| compound | symmetry | method | localized surface plasmon resonance quality factor −ε$_1$/ε$_2$ at 633 nm |
|---|---|---|---|
| Sc$_5$In | Cmmm | ML-r²SCAN | 0.24 |
| LaNiAu$_3$ | I4mm | ML-r²SCAN | 0.22 |
| Co2Si | P1 | ML-r²SCAN | 0.05 |
| LaPb$_3$ | Pm-3m | ML-r²SCAN | 0.77 |
| Pd$_2$Co$_{17}$ | R-3m | ML-r²SCAN | 0.41 |
| LaYPb2Ge2 | P63/mmc | ML-r²SCAN | 0.08 |
| Hf$_2$Nb$_2$Ru | I4/mmm | ML-r²SCAN | 0.04 |
| Mg$_5$CuAu$_4$ | P4/mmm | ML-r²SCAN | 1.99 |
| HfLa5C4 | C2/m | ML-r²SCAN | 0.00 |
| Ba$_3$LaIn$_4$ | P4/mmm | ML-r²SCAN | 0.37 |
| La$_2$ScAu$_3$ | Cmmm | ML-r²SCAN | 0.33 |
| Ca$_4$SnAu$_3$ | Pmm2 | ML-r²SCAN | 0.34 |